Crystal & Theory & Work of adhesion W$_{adh}$ for rigid separation [J/m²] \\
\hline
monolayer SnSe$_{2}$ on a Co(0001) electrode & ML-r²SCAN+rVV10 & 3.3 \\